Machine-learning estimates, not calculations

fluorite CaF2, F atom at an interstitial site next to interstitial N / surrogate HSE06 (remark: shallow levels aren't counted) / -1/-2 level relative to the VBM 4.95 eV
diamond cubic Si (Fd-3m), Sn on the Si site next to a W_Si substitution / estimated HSE06 / binding energy when E_F lies at mid-gap 0.28 eV
θ-Al2O3, As on Al's site next to W on Al's site / ML-HSE06 / stabilization energy of the pair in As_Al(-2) + W_Al(-1) → As_Al–W_Al(-3) 0.17 eV
hexagonal GaN, I occupying one N site in the first coordination shell of C at a site normally held by N / estimated HSE06 (remark: shallow levels aren't counted) / thermodynamic charge transition level (+2/+1) from the valence band 0.18 eV
HfZrO4 (Pc), zirconium substituting for oxygen beside a lutetium atom occupying a hafnium site, an ordered alloy / ML-predicted HSE06 / association energy for Lu_Hf(-1) + Zr_O(+2) → Lu_Hf–Zr_O(+1) 0.76 eV
zinc-blende ZnS, nearest-neighbor pair of W on the Zn site and Lu replacing a Zn atom / estimated HSE06 (remark: shallow levels aren't counted) / +2/+1 level relative to the VBM 1.63 eV
InGaZnO4 (P2/m), Cd on In's site next to a vacancy of Ga, an ordered alloy / ML-estimated HSE06 / pair binding energy at total charge -4 -0.97 eV
wurtzite AlN, Cl on N's site next to S on N's site / estimated HSE06 (remark: shallow levels aren't counted) / transition level below conduction band (+3/+2) 1.4 eV